CaSiO3 (space group P-1), Y on Ca's site; ML-DD-RSH-CAM (remark: further charges may be stable); transition level above valence band (0/-1): 8.2 eV
trigonal CaSn(PO$_4$)$_2$ (space group P-3, no. 147), calcium monovacancy (VCa); ML-HSE (remark: further charges may be stable); transition level above valence band (0/-1): 0.8 eV